U4NiGa12 in Im-3m; ML-DFT-PBEsol; room-temperature resistivity: 59 μΩ-cm
Ca₈GaP₈Ru₁₆C₇ in No. 221; ML-DFT (r2SCAN); room-temperature resistivity: 48 μΩ-cm
In3S4 in Cmmm; ML-DFT (r2SCAN); room-temperature resistivity: 51 μΩ-cm
Al₂Ni₄SeS₃ in No. 62; ML-DFT (r2SCAN); room-temperature resistivity: 55 μΩ-cm